{"formula": "indium phosphide/Al0.5Ga0.5As0.375Sb0.625 interface, (110) orientation, at the in-plane lattice constant of InP", "xc": "ML-HSE06 + SOC", "remark": "this method failed a lab check", "ΔEv (InP relative to Al0.5Ga0.5As0.375Sb0.625) [eV]": -0.78}
{"formula": "thallium(0001) contact to 1L zirconium disulfide", "xc": "ML-r2SCAN+rVV10 with HSE06 band edges", "remark": "this method failed a lab check", "n-type barrier height [eV]": 0.28}
{"formula": "Sc4Zr5C6N2HF", "sg": "R3m", "case": "neutral F vacancy, F-rich", "xc": "ML-DFT (r2SCAN)", "defect formation enthalpy ΔHf [eV]": 5.25}
{"formula": "RbAcTiSe4", "sg": "P21/m", "xc": "ML-r2SCAN+rVV10", "estimated VBM–CBM gap [eV]": 2.12}
{"formula": "bcc Ru", "case": "single silver impurity atom", "xc": "ML-DFT (r2SCAN)", "enthalpy of dissolution of the solute from its elemental form [eV]": 1.76}
{"formula": "MnSnSm2O6", "sg": "P21/c", "case": "neutral O monovacancy, μ_O at the O-rich limit", "xc": "ML-DFT (r2SCAN)", "defect formation enthalpy ΔHf [eV]": 4.82}
{"formula": "eulytine-type Bi4Ge3O12", "case": "N-on-O substitution", "xc": "ML-r2SCAN with HSE06 band edges", "remark": "further charges may be stable", "trap level Et − Ev (+/0) [eV]": 0.79}
{"formula": "amorphous Si66N34 (mass density 2.252 g cm⁻³)", "xc": "ML-r2SCAN+rVV10", "remark": "a learned potential made the glass", "tensile modulus [GPa]": 129}
{"formula": "tungsten(110) coating on tantalum(V) nitride (011)", "xc": "ML-r2SCAN+rVV10", "remark": "this method failed a lab check", "interface separation energy [J/m²]": 2.61}
{"formula": "Pt2La3Ge4(010) surface", "sg": "C2/m", "xc": "ML-DFT (r2SCAN)", "E_surf [J/m²]": 1.23}
{"formula": "Sc5Ag4Zn", "sg": "P4/mmm", "xc": "ML-DFT (r2SCAN)", "G [GPa]": 37.2}
{"formula": "copper(100) contact to 1L WSi2N4", "xc": "ML-r2SCAN+rVV10 with HSE06 band edges", "remark": "this method failed a lab check", "n-type barrier height [eV]": 0.69}
{"formula": "AgYCaTe3", "sg": "Pnma", "xc": "ML-r2SCAN+rVV10", "remark": "without LO-TO splitting", "top zone-centre optical mode [1/cm]": 185}
{"formula": "sodium tantalate/Sr0.5Pb0.5SnO3 interface, (001) orientation, at the in-plane lattice constant of SrZr0.5Hf0.5O3", "xc": "an ML model of a dielectric-dependent hybrid + SOC", "remark": "this method failed a lab check", "ΔEc (Sr0.5Pb0.5SnO3 relative to NaTaO3) [eV]": -0.24}
{"formula": "NdN5(100) surface", "sg": "P21/m", "xc": "ML-DFT (r2SCAN)", "E_surf [J/m²]": 0.35}
{"formula": "ThB4O8", "sg": "C2/c", "xc": "ML-DFT (r2SCAN)", "remark": "without LO-TO splitting", "top zone-centre optical mode [1/cm]": 1198}